compound; symmetry; case; method; remark; result
TiC on InP(001); -; -; ML-r2SCAN meta-GGA; -; interface energy 0.6 J/m²
ZnP2; P21/c; point defect In_{P}; an ML model of the study of a defect (r²SCAN, against HSE06's band edges); further charges may be stable; defect's formation energy in mid-gap, under the growth that favours it 1.8 eV
two-layer SeO2; -; -; ML-r²SCAN+rVV10; this method failed a lab check; work of separation 0.34 J/m²
C10H12Cl2O3S; P-1; -; ML-r²SCAN+rVV10; -; hole mass 11 m_e